Q: What does ML-r²SCAN+U give for the (211) surface of Y16Mo15BiO48 [P-1]?
A: The surface energy is 1.56 J/m2.